Estimates, from a fitted model

# ML-estimated band gap [eV]
Rb₃MnCl₅ (rubidium manganese chloride): 5.36
Ce0.91Gd0.09O2: 3.16
Be₀.₀₅Hg₀.₉₅O (beryllium mercury oxide): 2.20
Sm₃AlO₆ (samarium aluminum oxide): 5.63
Cs2 S2 Se1 Sn1: 2.65
Ge2 Hf1 S6 (Fdd2): 2.50
BiBr₀.₂I₂.₈ (P3̄): 1.77
Ge₀.₅Sn₀.₅O₂: 3.98
Ba₀.₉₃Ca₁.₀₇Ge (barium calcium germanide): 0.87
C₃O₅Cl₅H: 4.84
K4Tl2C6S15: 2.90
As1 Cd1 Ga1 O1: 1.23
Co1 N4 Ni1 Sr4: 0.96
Ca₀.₅₂Cu₁.₄₈O (calcium copper oxide): 2.28
Cd₀.₉₄Mg₀.₀₆SeO₃: 4.41
KBr₀.₉₆Cl₀.₀₄: 7.19